FeZrErO6 (space group C2/c) | ML-r2SCAN+U | CBM effective mass 4.5 m₀
TlMoH2Br8 (space group P-1) | ML-r2SCAN+rVV10 | CBM effective mass 1.72 m₀
FeP4 (space group P21/c) | ML-r2SCAN meta-GGA | CBM effective mass 0.89 m₀
SrLi2Y2NpO6 (space group P-1) | ML-r2SCAN meta-GGA | CBM effective mass 2.29 m₀
Ac4Nd4YCr7O24 (space group C2/c) | ML-r2SCAN+U+rVV10 | CBM effective mass 2.15 m₀
PbBAsS4 (space group P21) | ML-r2SCAN meta-GGA | CBM effective mass 0.71 m₀
Bi3(WO6)(BO3) (space group P63) | ML-r2SCAN meta-GGA | CBM effective mass 1.38 m₀
Ta9InCu2Ni2Sb13Rh9 (space group I-42d) | ML-r2SCAN meta-GGA | CBM effective mass 0.69 m₀
BiCr3(ScO3)4 (space group R32) | ML-r2SCAN+U | CBM effective mass 2.69 m₀
YOF (space group Pmmn) | ML-r2SCAN+rVV10 | CBM effective mass 0.67 m₀
C14H7ClBi4O5 (space group P-1) | ML-r2SCAN+rVV10 | CBM effective mass 2.31 m₀
Rb2CaCdBr6 (space group P42/mmc) | ML-r2SCAN+rVV10 | CBM effective mass 0.38 m₀
Cs8Al11Cl (space group R-3c) | ML-r2SCAN meta-GGA | CBM effective mass 1.04 m₀
Cs2Pt3US6 (space group Fmmm) | ML-r2SCAN+rVV10 | CBM effective mass 2.43 m₀
BaLi6Nb2O9 (space group C2/c) | ML-r2SCAN meta-GGA | CBM effective mass 3.0 m₀
Zn2LuAsO6 (space group R3) | ML-r2SCAN meta-GGA | CBM effective mass 0.33 m₀
V3Cr3GeMoO17 (space group I-4m2) | ML-r2SCAN+U | CBM effective mass 3.0 m₀
AlMo3N5 (space group Cmc21) | ML-r2SCAN meta-GGA | CBM effective mass 1.10 m₀
ZrZn3W7Se10S17 (space group P1) | ML-r2SCAN+rVV10 | CBM effective mass 1.78 m₀
Cs3Rh2IrSe6 (space group C2/m) | ML-r2SCAN meta-GGA | CBM effective mass 0.58 m₀
Cr3B7O13Cl (space group F-43c) | ML-r2SCAN+U | CBM effective mass 29 m₀
K2MgAs3S10 (space group C2/m) | ML-r2SCAN+rVV10 | CBM effective mass 2.23 m₀
ordered SrGe0.5Si1.5O5 (space group P21) | ML-r2SCAN meta-GGA | CBM effective mass 0.52 m₀
Fr2WBr6 (space group Fm-3m) | ML-r2SCAN+U+rVV10 | CBM effective mass 5.0 m₀